Surrogate-model predictions.

Yb/GaN(0001) interface by ML-r²SCAN with HSE06 band edges (remark: this method failed a lab check) → Ec − EF at the interface 0.78 eV
Pa3Hf6AgO20 (C2) by ML-HSE06 → estimated VBM–CBM gap 3.78 eV
(112)-oriented Ga2Al2Pr surface (I4/mmm) by ML-r²SCAN → work function Φ 4.03 eV
GaZr2N (R3m) by ML-r²SCAN → estimated VBM–CBM gap 0.00 eV
Ca in Rh at 650 K by ML-r²SCAN → grain-boundary segregation free energy ΔG_seg -1.21 eV
MgSe(100)/CaF2(110) heterojunction, coincidence cell 2 by ML-r²SCAN+rVV10 with HSE06 band edges → valence-band offset (MgSe minus CaF2) 5.39 eV
Ta4RuO12 (P2/c) by ML-r²SCAN+U → ΔEf -2.76 eV per atom
amorphous Mg48Al24Sb14Ti14 oxide by an ML model of a learned potential → dens. 3.58 g/cc